crystal, space group, functional, total (electronic + ionic) dielectric constant
BaUO4, R-3m, ML-r2SCAN, 19
CsNiAsO4, Cmce, ML-r2SCAN and HSE06, 7
HfSnSe4, Imm2, ML-r2SCAN and r2SCAN+rVV10, 19
YB3O6, Ibam, ML-r2SCAN, 8